According to ML-r²SCAN, hexagonal Sr$_3$Mn$_2$Cr$_2$Sn$_3$C$_6$ (P6$_3$/mmc, hexagonal) has a G-modulus of 56 GPa.
At the ML-HSE level, Cl on Se's site in Cu3PSe4 (Pmn21) (remark: further charges may be stable) shows an acceptor level (0/−) above E$_v$ of 0.41 eV.
At the ML-r²SCAN level, Mn and Ni on each other's sites in tetragonal Mn-Ni compound Mn$_3$Ni (P$\bar{4}$m2, tetragonal) (charge: 0) shows a formation energy of a close antisite pair of 0.37 eV.
At the ML-r²SCAN level, SrRuZn2Ga (P4/mmm) shows a ħω_p of 4.12 eV.